| compound | space group | case | method | remark | result |
|---|---|---|---|---|---|
| orthorhombic AgCu2PS4(010) on orthorhombic YAlO3(100), coincidence cell 2 | - | - | ML-r2SCAN+rVV10 with HSE06 band edges | - | valence offset (film less substrate) 2.50 eV |
| GaN(0001) covered by Be5Au | - | - | ML-r2SCAN with HSE06 band edges | this method failed a lab check | electron barrier 0.03 eV |
| amorphous 67.5SiO2-26.5Al2O3-6Y2O3 (mol%) | - | - | ML-hybrid DFT (HSE06) | a learned potential made the glass | predicted gap with tail states 5.73 eV |
| Sc15Fe2SiBi6 | P1 | (1-10) surface | ML-DFT (r2SCAN) | - | work function 3.35 eV |